SiSbN₅ [#15], 300 K | ML-r2SCAN+U | monoisotopic lattice thermal conductivity 14 W/m·K
Sr (111) on top of calcite-type CaCO₃ (101̄4) | ML-r2SCAN+rVV10 with HSE06 band edges | n-type barrier height 1.6 eV
CaPbSiO₄ [#12] | ML-r2SCAN | static εr 17
BiScO₃/Sr₀.₅Ca₀.₅TiO₃ heterostructure, (001) orientation, at the in-plane lattice constant of Ba₀.₅Sr₀.₅HfO₃ | an ML model of a dielectric-dependent hybrid + spin-orbit coupling (remark: this method failed a lab check) | CBM of Sr₀.₅Ca₀.₅TiO₃ relative to BiScO₃ -0.5 eV